Surrogate-model predictions

Fddd TiSi2(001) grown on Fm-3m Cu(100) by ML-r2SCAN+rVV10 -> work of separation 3.12 J/m²
P4/mbm YB4(001) grown on F-43m InP(110) by ML-r2SCAN+rVV10 (remark: this method failed a lab check: work of separation) -> work of separation 1.88 J/m²
P4_132 Mo3Al2C(100) grown on Pm-3n Mo3Si(100) by ML-r2SCAN+rVV10 -> work of separation 5.21 J/m²
Pm-3m ThTe(110) grown on I-42d CuGaS2(110) by ML-r2SCAN+rVV10 (remark: this method failed a lab check: work of separation) -> work of separation 1.7 J/m²
P4/mbm Mo3B2(201) grown on F-43m TiNiSn(100) by ML-r2SCAN+rVV10 (remark: this method failed a lab check: work of separation) -> work of separation 3.57 J/m²
Nb(110) coating on MoO2(−101) (tugarinovite structure) by ML-r2SCAN+rVV10 (remark: this method has passed no lab check, and failed one on pairs that react) -> work of separation 3.35 J/m²
Pnnm Zr2Se(010) grown on Fm-3m Co(110) by ML-r2SCAN+rVV10 -> work of separation 3.79 J/m²
Fm-3m Cu(110) on Fm-3m Co2FeSi(110) by ML-r2SCAN+rVV10 -> work of separation 3.54 J/m²